Task: estimate the ML-r2SCAN result for Sc<sub>4</sub>ZnSnN<sub>2</sub> in #187.
Answer: estimated energy gap 0.00 eV

Task: estimate the ML-r2SCAN result for ThOs<sub>2</sub>P<sub>2</sub> in #15.
Answer: estimated energy gap 0.00 eV

Q: What does ML-r2SCAN give for non-crystalline yttrium silicon oxynitride (Si/(Y+Si) = 0.5, N/(N+O) = 0.27) (remark: a learned potential made the glass)?
A: The energy of formation (E<sub>form</sub>) is -2.83 eV atom⁻¹.

Task: estimate the ML-r2SCAN result for CsHf<sub>2</sub>N<sub>3</sub> in #36.
Answer: electronic contribution to the dielectric constant from r2SCAN 5.96

Q: What does ML-HSE06 give for SrY<sub>2</sub>ZnO<sub>5</sub>(011) in #62 (from the bulk band edges)?
A: The ionization energy is 5.33 eV.

Q: What does ML-r2SCAN give for HfCo<sub>3</sub> in #129?
A: The intraband plasma frequency is 3.55 eV.

Task: estimate the ML-HSE06 result for the (001) surface of Ag5(AsO4)Te in P4/nmm (from the bulk band edges).
Answer: ionization energy 5.60 eV

Task: estimate the ML-HSE06 result for TlSbSiO<sub>5</sub> in #148.
Answer: optical dielectric constant 3.29

Task: estimate the ML-r2SCAN result for Nd2Sm4O8(O2) in P2/m (remark: 4f levels left out).
Answer: estimated energy gap 3.90 eV

Q: What does ML-r2SCAN give for VRuIrGa in #216?
A: The estimated energy gap is 0.00 eV.

Q: What does ML-HSE06 + SOC give for the In<sub>0.375</sub>Ga<sub>0.625</sub>As<sub>0.8125</sub>Sb<sub>0.1875</sub>–In<sub>0.625</sub>Ga<sub>0.375</sub>As<sub>0.5</sub>P<sub>0.5</sub> heterointerface on InP(001) (remark: this method failed a lab check)?
A: The conduction band offset (In<sub>0.625</sub>Ga<sub>0.375</sub>As<sub>0.5</sub>P<sub>0.5</sub> relative to In<sub>0.375</sub>Ga<sub>0.625</sub>As<sub>0.8125</sub>Sb<sub>0.1875</sub>) is 0.11 eV.

Task: estimate the ML-r²SCAN+rVV10 with HSE06 band edges result for phosphorene monolayer contacted by Os (0001) (remark: this method failed a lab check).
Answer: n-type Schottky barrier height 0.45 eV

Q: What does ML-r²SCAN+rVV10 with HSE06 band edges give for monolayer GaTe on AuAl2(111) (remark: this method failed a lab check)?
A: The n-type Schottky barrier height is 0.56 eV.

Q: What does ML-HSE06 give for CaMnAl<sub>2</sub>O<sub>6</sub> in #19?
A: The static dielectric constant ε<sub>0</sub> is 12.6.

Task: estimate the ML-r²SCAN+rVV10 result for TiW (100) (Fd-3m) [bcc (100)]/Sb<sub>2</sub>Se<sub>3</sub> (101) (Pnma) (remark: this method failed a lab check).
Answer: work of separation 3.16 J/m²

Task: estimate the ML-r2SCAN result for BaZr<sub>2</sub>Zn<sub>4</sub>Cu<sub>3</sub>Ag in #216.
Answer: bulk modulus K 86 GPa